ML-r²SCAN gives the (310) surface of Co2NiSi2 (P4/mbm) a work function of 4.85 eV.
ML-r²SCAN gives Y₃ThN₄ (Cmmm, orthorhombic) a compression modulus of 175 GPa.
ML-r2SCANh predicts that Ba₄Ca₂La₃Ta₃O₁₈ (P1, triclinic) has a static relative permittivity of 28.9.
ML-r²SCAN predicts that Ta₂RhSi₃ (P6₃/mmc, hexagonal) has a ρ(300 K) of 49 uOhm cm.